Estimates, from a fitted model

# ML-estimated static dielectric constant
As2MoO6 = 18.6
Ba3Fe4O9 = 18.2
PbTi0.16Hf0.84O3 = 111
NaTa0.56Nb0.44O3 (#57) = 98
Bi0.1Y0.9PO4 = 10.0
Sr3MgNb6O19 = 31.9
NdTiTaS6 = 41.4
Ce3TeO6Cl3 = 14.0
LaLu2CrO6 = 19.9
Sr2BeSi2O7 = 7.9
LuCd2I7 = 7.9
Li1.2Rb1.8SbB0.059O4.089 (#13) = 8.9
Cu2Ti3O8 = 27.0
Pr2GeTeO4 = 17.3
CsBi7P4Se3O18 = 33.7
Ga4CoHg2S9 = 11.2